Formula, Space group, Method, Result
Y3ZnCoO6, "C2/c, no. 15", ML-HSE06, electronic permittivity 4.31
LaSc2Al2GaO9, "P-1, no. 2", ML-r2SCAN, electronic permittivity by r2SCAN 4.03
CuGaO2, "R-3m, no. 166", ML-r2SCAN, electronic permittivity 5.45
Ba5ZnGa2SiO11, "C2/c, no. 15", ML-r2SCAN, electronic permittivity by r2SCAN 3.50
MgNb2O6, "P4_2/mnm, no. 136", ML-HSE06, electronic permittivity 4.81
CaCr2O4, "Pmmn, no. 59", ML-r²SCAN+U and HSE06, electronic permittivity 3.97
Cs5TlPb8, "R-3m, no. 166", ML-r2SCAN, electronic permittivity 13.5
Pr2SiO4(SeN2), "P-1, no. 2", ML-r²SCANh, electronic permittivity 4.11
BaGd2S4, "Pnma, no. 62", ML-r²SCAN+rVV10 and HSE06, electronic permittivity 5.42
AgBi2RuO6, R3, ML-r2SCAN, electronic permittivity by r2SCAN 10.2
Y7LaO12, R3, ML-HSE06, electronic permittivity 3.60
La2O3, "R3, no. 146", ML-r2SCAN, electronic permittivity by r2SCAN 4.13
Sr4PI5, "C2/m, no. 12", ML-r²SCAN and r²SCAN+rVV10, electronic permittivity 3.93
Sc2VO4, P-1, ML-r2SCAN, electronic permittivity 5.64
Cu9O2(SeO3)4Cl6, P1, ML-r²SCAN+U+rVV10 and HSE06, electronic permittivity 3.73
Pb4CoGe3O12, "R3m, no. 160", ML-r2SCAN, electronic permittivity by r2SCAN 6.04
BaSr2(AsO4)2, "R-3m, no. 166", ML-HSE06, electronic permittivity 3.13
Li5TiAlN4, "Ibam, no. 72", ML-r2SCAN, electronic permittivity by r2SCAN 4.82
SrZnO7, "C2/c, no. 15", ML-HSE06, electronic permittivity 2.74
Ba3RaSn3SeS8, "P2_1, no. 4", ML-HSE06, electronic permittivity 5.26
Cs10Na2Nb5Cu3S20, "P2_1/m, no. 11", ML-r²SCAN and r²SCAN+rVV10, electronic permittivity 3.94
SrBaGeS4, "P2_1/m, no. 11", ML-HSE06, electronic permittivity 4.53
Na3Sr3B4As3O18, "Pnma, no. 62", ML-HSE06, electronic permittivity 2.60
Ge2OS, "Pmc2_1, no. 26", ML-r2SCAN, electronic permittivity 7.53